Formula; Space group; Functional; Result
Be₄Pd; I4/mmm; ML-r2SCAN; bulk modulus 152 GPa
MoHf3; Pm-3m; ML-r2SCAN; mean linear thermal expansion at 300 K 7.0 ppm/K
WYbO₄Br; P2₁; ML-r2SCAN; mean electron effective mass 36 electron masses
Sr2Sn3O8; P63mc; ML-r2SCAN0; electronic permittivity 3.10